Machine-learning estimates (not calculations).

Calculations on C54-structured TiSi<sub>2</sub> (001) with a Cu (001) overlayer with ML-r2SCAN+rVV10 (remark: this method failed a lab check) yield a separation work of 3.28 J/m2. With an ML model of a learned potential, we obtain for amorphous Ge–Si–As–Sb (9 at.% Ge, 8 at.% Si, 76 at.% As and 7 at.% Sb) a density of 4.60 g cm⁻³. Calculations on Se vacancy in Cu3TaSe2S2 [F-43m] (in the growth that favours it most) with ML-r2SCAN with HSE06 band edges (remark: further charges may be stable) yield a ΔH<sub>f</sub> (E<sub>F</sub> = E<sub>VBM</sub> + E<sub>g</sub>/2) of 3.15 eV. With ML-DFT (r2SCAN), we obtain for SiSnS<sub>4</sub> [Pmmm] (remark: without LO-TO splitting) a highest Γ-point phonon frequency of 527 cm^-1.